* Ba2PbO4 (001) (I4/mmm)/Ca4As2O (001) (I4/mmm) stack: ML-r²SCAN+rVV10 with HSE06 band edges valence-band offset (film minus the substrate) -2.45 eV
* Fm-3m CaS(100) on Fm-3m LaP(100): ML-r²SCAN+rVV10 with HSE06 band edges valence-band offset (film minus the substrate) -1.82 eV
* TlInS2 (0001) (P63/mmc)/Te (10-10) (P3121) stack: ML-r²SCAN+rVV10 with HSE06 band edges valence-band offset (film minus the substrate) 0.12 eV
* Bi2Al4O9 (010) (Pbam)/HfO2 (110) (Pca21) stack: ML-r²SCAN+rVV10 with HSE06 band edges valence-band offset (film minus the substrate) 0.22 eV
* R-3c GaF3(01-12) on Fd-3m Si(100), fit 2: ML-r²SCAN+rVV10 with HSE06 band edges valence-band offset (film minus the substrate) -6.17 eV
* Pmc21 InGaN2(110) [wurtzite (10-10)] on P42/mnm TiO2(100): ML-r²SCAN+rVV10 with HSE06 band edges valence-band offset (film minus the substrate) 1.50 eV
* YF3 (101) (Pnma)/Bi2Te2Se (0001) (R-3m) stack: ML-r²SCAN+rVV10 with HSE06 band edges valence-band offset (film minus the substrate) -5.50 eV
* AgInS2 (110) (I-42d)/ZnCr2O4 (110) (Fd-3m) stack, coincidence cell 2: ML-r²SCAN+rVV10 with HSE06 band edges valence-band offset (film minus the substrate) 0.85 eV
* SnS2 (0001) (P-3m1)/SiO2 (10-10) (P3221) stack: ML-r²SCAN+rVV10 with HSE06 band edges valence-band offset (film minus the substrate) 2.47 eV
* Cmc21 SrBi2Ta2O9(100) on P-43m Cu3NbSe4(100): ML-r²SCAN+rVV10 with HSE06 band edges valence-band offset (film minus the substrate) -2.24 eV
* La2O3 (0001) (P-3m1)/Si (100) (Fd-3m) stack, coincidence cell 4: ML-r²SCAN+rVV10 with HSE06 band edges valence-band offset (film minus the substrate) -3.02 eV
* Fd-3m MgRh2O4(100) on I41/amd BaCu2O2(001): ML-r²SCAN+rVV10 with HSE06 band edges valence-band offset (film minus the substrate) -0.46 eV
* P42/mnm MnF2(100) on P41212 SiO2(001): ML-r²SCAN+rVV10 with HSE06 band edges valence-band offset (film minus the substrate) 2.20 eV
* Na2S5 (110) (Pnma)/BaSnO3 (110) (Pm-3m) stack: ML-r²SCAN+rVV10 with HSE06 band edges valence-band offset (film minus the substrate) 1.76 eV
* Pb2OClF (010) (Cmme)/Sm2O2S (01-11) (P-3m1) stack: ML-r²SCAN+rVV10 with HSE06 band edges (remark: 4f levels left out) valence-band offset (film minus the substrate) -1.02 eV
* InGaO3 (0001) (P63/mmc)/RuSb2 (010) (Pnnm) stack, coincidence cell 2: ML-r²SCAN+rVV10 with HSE06 band edges valence-band offset (film minus the substrate) -2.86 eV
* La2SiO5 (010) (P21/c)/AgAlS2 (101) (I-42d) stack: ML-r²SCAN+rVV10 with HSE06 band edges valence-band offset (film minus the substrate) -1.59 eV
* YNbO4 (22-1) (C2/c)/BaHfN2 (001) (P4/nmm) stack: ML-r²SCAN+rVV10 with HSE06 band edges valence-band offset (film minus the substrate) -3.58 eV
* Cu2GeSe3 (010) (Cc)/PbTi3O7 (001) (P21/m) stack: ML-r²SCAN+rVV10 with HSE06 band edges valence-band offset (film minus the substrate) 1.90 eV
* RbYS2 (10-14) (R-3m)/Ag2GeO3 (001) (P212121) stack: ML-r²SCAN+rVV10 with HSE06 band edges valence-band offset (film minus the substrate) 0.06 eV
* CsF (100) (Fm-3m)/CaSnO3 (0001) (R-3) stack: ML-r²SCAN+rVV10 with HSE06 band edges valence-band offset (film minus the substrate) -1.39 eV
* ScN (100) (Fm-3m)/Na3OCl (100) (Pm-3m) stack: ML-r²SCAN+rVV10 with HSE06 band edges valence-band offset (film minus the substrate) 2.58 eV
* NaLuS2 (0001) (R-3m)/AgScSe2 (0001) (P-3m1) stack, coincidence cell 2: ML-r²SCAN+rVV10 with HSE06 band edges valence-band offset (film minus the substrate) -1.41 eV
* SiB3 (010) (Imma)/Al2O3 (0001) (R-3c) stack: ML-r²SCAN+rVV10 with HSE06 band edges valence-band offset (film minus the substrate) 2.80 eV